Calculated results with some random noise added

According to approximate HSE, F on O's site next to N on O's site in monoclinic HfO2 (P21/c) has a (+3/0) defect level above the top of the valence band of 1.47 eV.